# A fitted model's guesses for real and hypothetical materials

Crystal & Space group & Case & Theory & Remark & Result \\
\hline
triclinic MgNbO5P & P-1, triclinic & - & ML-r2SCAN+U+rVV10 & - & formation energy -2.71 eV/atom \\
amorphous SiO2/HfO2 gate stack with 3.6×10¹⁴ cations/cm² in its UO_x dipole layer & - & - & ML-r²SCAN & a learned potential made the glass; this method failed a lab check; the HfO2 is largely crystalline & threshold shift -0.257 V \\
Cu2MgO4 & I41/a & Al on Mg's site & ML-r2SCAN with HSE06 band edges & further charges may be stable & transition level above valence band (+1/0) 2.06 eV \\
crystalline Ti3Ba on a-ZrO2 & - & - & ML-r²SCAN & a learned potential made the glass; this method failed a lab check & effective work function 3.47 eV \\
Bi2Te2Se & P63mc & - & ML-rev-vdW-DF2 & - & estimated band gap 0.33 eV \\
orthorhombic Rh4Ca3O9 & Cmm2, orthorhombic & - & ML-r2SCAN, quasi-harmonic to first order & - & mean linear thermal expansion at 300 K by r2SCAN 7.8 10⁻⁶/K \\
monoclinic Rh2Ba3F12 & P21, monoclinic & interstitial F diffusion, ion charge: -1, path: the easiest & ML-r2SCAN+rVV10 on a learned potential's paths & - & migration barrier 0.40 eV \\
Fe73Zr7B20 metallic glass & - & - & ML-r²SCAN & a learned potential made the glass; the modulus is about 15% above a fully relaxed glass's & Young's modulus 162 GPa \\
orthorhombic K5Te8IrBr4 & Cmce, orthorhombic & - & ML-r2SCAN+rVV10 & - & estimated band gap 1.04 eV \\
monoclinic Zr2ZnAg2F14 (100) & C2/m, monoclinic & from the bulk band edges & ML-r²SCAN & - & ionization potential 8.36 eV \\
triclinic TaSbO4 & P-1, triclinic & - & ML-r²SCAN & without LO-TO splitting & highest zone-center phonon 908 cm-1 \\
tetragonal Sn4Mn3CaSr4P2O23 (001) & P4/mmm, tetragonal & from the bulk band edges & ML-r2SCAN+U & - & ionization potential 4.84 eV \\
orthorhombic CoLa2Ge3 & Fmmm, orthorhombic & - & ML-r²SCAN & - & plasma frequency 1.47 eV \\
hexagonal Ra6Np2SiHg7 & P-6m2, hexagonal & - & ML-PBEsol & - & estimated band gap 0.00 eV \\
K5SrTaP4 & Cc & (131) surface, from the bulk band edges & ML-r²SCAN & - & ionization potential 2.39 eV \\
LaYIrAl & Amm2 & - & ML-r²SCAN & - & estimated band gap 0.00 eV \\
monoclinic HfCa3Si2N6 & C2/m, monoclinic & vacant Ca site (VCa), in the growth limit that most favours this defect & ML-r2SCAN with HSE06 band edges & further charges may be stable & formation energy with Fermi level in mid gap 1.57 eV \\
Si1−xGex (x = 0.875)–In0.3125Al0.6875As0.375P0.625 heterointerface on a (001) ZnSe substrate & - & - & ML-HSE06 with spin–orbit coupling & this method failed a lab check & hole barrier from the first layer into the second 1.14 eV \\
NiAl (110)–1L GeSe interface & - & - & ML-r2SCAN+rVV10 & - & unrelaxed work of separation 1.50 J/m² \\
Y2CoIn8 & P4/mmm & (114) surface & ML-r²SCAN & - & work function 4.06 eV \\
C14H10FNOS & P-1 & - & ML-r2SCAN+rVV10 & - & electron effective mass 6.3 m_e \\
cubic FeNaCs2Cl6 (331) & Fm-3m, cubic & - & ML-r2SCAN+U+rVV10 & - & surface energy 0.34 J/m2 \\
tetragonal K6HBr5 & P4/n, tetragonal & - & ML-r2SCAN+rVV10 & - & shear modulus 9.1 GPa \\
cubic PdCu3 (100) contact to hexagonal AlN (0001)A & - & - & ML-r2SCAN+rVV10 with HSE06 band edges & this method failed a lab check & electron barrier 3.15 eV \\
a-GaTaO4/InAs interface & - & - & ML-r2SCAN with hybrid band edges & a learned potential made the glass; this method failed a lab check & electron barrier 2.79 eV \\
ScAs/ZnS (110) interface & - & - & ML-r²SCAN & - & interface energy -0.18 J/m² \\
monoclinic Cd3I2 & C2/m, monoclinic & - & ML-r2SCAN+rVV10 & - & shear modulus 7.7 GPa \\
a-Zr0.9Nd0.1O1.95/GaN interface & - & - & ML-r2SCAN with hybrid band edges & a learned potential made the glass; this method failed a lab check; 4f levels left out & electron barrier 1.36 eV \\
monoclinic LuLiSi2O6 & C2/c, monoclinic & - & ML-HSE06 & - & estimated band gap 6.93 eV \\
CdGeO3 & R-3 & O vacancy & ML-HSE06 & further charges may be stable & transition level above valence band (+1/0) 2.74 eV \\
CaCuAs & P63/mmc & C on Cu's site, in the growth that favours it most & ML-r2SCAN with HSE06 band edges & further charges may be stable & formation energy with Fermi level in mid gap 2.67 eV \\
orthorhombic Ni2BaSi & Pmmn, orthorhombic & - & ML-r²SCAN & - & formation energy -0.47 eV/atom \\